Estimated by a model fitted to DFT

ML-estimated r2SCAN+rVV10 run on cubic Na2Se(110) on top of orthorhombic CaTiO3(001) finished: work of separation (WoS) = 0.56 J/m^2
ML-estimated r2SCAN+rVV10 run on hexagonal Cd(10-10) on top of monoclinic HgCdO2(100) (remark: this method failed a lab check: work of separation) finished: work of separation (WoS) = 0.88 J/m^2
ML-estimated r2SCAN+rVV10 run on F-43m AlSb(100) on I4/mmm Ba2SnO4(001) finished: work of separation (WoS) = 1.39 J/m^2
ML-estimated r2SCAN+rVV10 run on D03 LaMg3(111) on top of Td-WTe2(001) finished: work of separation (WoS) = 1.16 J/m^2
ML-estimated r2SCAN+rVV10 run on tetragonal SrGa4(112) on top of tetragonal ThOS(001) (remark: this method failed a lab check: work of separation) finished: work of separation (WoS) = 0.68 J/m^2
ML-estimated r2SCAN+rVV10 run on tetragonal Hf5Te4(110) on top of tetragonal Sr2TiO4(001) (remark: this method failed a lab check: work of separation) finished: work of separation (WoS) = 1.06 J/m^2
ML-estimated r2SCAN+rVV10 run on bcc Na(110) on top of orthorhombic YCuS2(100) (remark: this method failed a lab check: work of separation) finished: work of separation (WoS) = 0.74 J/m^2
ML-estimated r2SCAN+rVV10 run on rhombohedral Ca2AsI(0001) on top of rhombohedral MnTiO3(0001) finished: work of separation (WoS) = 0.29 J/m^2
ML-estimated r2SCAN+rVV10 run on Pm-3m SrMnO3(100) on P63mc ZnO(11-20) finished: work of separation (WoS) = 2.66 J/m^2
ML-estimated r2SCAN+rVV10 run on bcc Na(110) on top of β′-NbRu(111) finished: work of separation (WoS) = 1.67 J/m^2
ML-estimated r2SCAN+rVV10 run on rhombohedral Zr3O(10-11) on top of tetragonal Cr5B3(101) finished: work of separation (WoS) = 5.2 J/m^2
ML-estimated r2SCAN+rVV10 run on Fm-3m CrN(100) on Pnma LaFeO3(100) finished: work of separation (WoS) = 1.54 J/m^2
ML-estimated r2SCAN+rVV10 run on L10 NbIr(100) on top of monoclinic YNbO4(010) (remark: this method failed a lab check: work of separation) finished: work of separation (WoS) = 1.66 J/m^2
ML-estimated r2SCAN+rVV10 run on VSi-terminated V3Si(001)/Ag(111) interface (remark: this method has passed no lab check, and failed one on pairs that react) finished: interfacial cleavage energy = 2.61 J/m^2
ML-estimated r2SCAN+rVV10 run on tetragonal SrNb4O6(001) on top of hexagonal K3P(0001) (remark: this method failed a lab check: work of separation) finished: work of separation (WoS) = 0.57 J/m^2
ML-estimated r2SCAN+rVV10 run on WC-type ZrTe(10-10) on top of hexagonal Hf5Al3N(10-10) finished: work of separation (WoS) = 1.28 J/m^2
ML-estimated r2SCAN+rVV10 run on bcc Nb(110) on top of rhombohedral KHoS2(10-14) (remark: this method failed a lab check: work of separation) finished: work of separation (WoS) = 1.59 J/m^2
ML-estimated r2SCAN+rVV10 run on Ta2Si(112)/Al(001) interface (remark: this method has passed no lab check, and failed one on pairs that react) finished: interfacial cleavage energy = 3.2 J/m^2
ML-estimated r2SCAN+rVV10 run on Fd-3m LaMg2(100) on Pm-3m HoHg(111) finished: work of separation (WoS) = 2.14 J/m^2
ML-estimated r2SCAN+rVV10 run on orthorhombic YSi(010) on top of tetragonal AlInAs2(112) [zincblende (110)] (remark: this method failed a lab check: work of separation) finished: work of separation (WoS) = 1.43 J/m^2
ML-estimated r2SCAN+rVV10 run on MgTiO3(0001)/Cu(001) interface (remark: this method failed a lab check: a work of adhesion's change between two substrates) finished: interfacial cleavage energy = 0.89 J/m^2
ML-estimated r2SCAN+rVV10 run on Fm-3m Cu(110) on R-3m SrSn2As2(0001) finished: work of separation (WoS) = 1.36 J/m^2
ML-estimated r2SCAN+rVV10 run on fcc Co(110) on top of PuBr3-type DyCl3(001) (remark: this method failed a lab check: work of separation) finished: work of separation (WoS) = 0.88 J/m^2
ML-estimated r2SCAN+rVV10 run on hexagonal CaIn2P2(0001) on top of rhombohedral NaInSe2(10-11) finished: work of separation (WoS) = 1.15 J/m^2
ML-estimated r2SCAN+rVV10 run on monoclinic BaBiO3(111) on top of cubic InAs(110) finished: work of separation (WoS) = 1.44 J/m^2
ML-estimated r2SCAN+rVV10 run on tetragonal PbTiO3(100) on top of emplectite BiCuS2(001) finished: work of separation (WoS) = 0.6 J/m^2
ML-estimated r2SCAN+rVV10 run on bcc Nb(100) on top of tetragonal WO3(001) (remark: this method failed a lab check: work of separation) finished: work of separation (WoS) = 2.16 J/m^2
ML-estimated r2SCAN+rVV10 run on bcc Mo(111) on top of orthorhombic BaZnOS(001) (remark: this method failed a lab check: work of separation) finished: work of separation (WoS) = 1.23 J/m^2
ML-estimated r2SCAN+rVV10 run on hexagonal MoS2(0001) on top of trigonal Ge2As2Te5(0001) finished: work of separation (WoS) = 0.31 J/m^2
ML-estimated r2SCAN+rVV10 run on L12 ThRh3(110) on top of cubic OsSi(110) (remark: this method failed a lab check: work of separation) finished: work of separation (WoS) = 4.53 J/m^2
ML-estimated r2SCAN+rVV10 run on zinc-blende AlSb(110) on top of cubic HfO2(110) finished: work of separation (WoS) = 1.32 J/m^2
ML-estimated r2SCAN+rVV10 run on orthorhombic Cu3Sn(100) on top of tetragonal Sn(100) finished: work of separation (WoS) = 1.27 J/m^2